Machine-learning estimates, not calculations

According to estimated r2SCAN+rVV10, Pnma TiSi(001) on P-31m Ta2N(11-2-1) has a work of separation of 3.35 J/m².

At the estimated r2SCAN+rVV10 level, Mn$_{5}$Ge$_{3}$(10$\bar{1}$0) [P6$_{3}$/mcm] grown on Ti$_{3}$Se$_{4}$(10$\bar{1}$0) [P6$_{3}$/m] shows a work of separation of 1.43 J/m².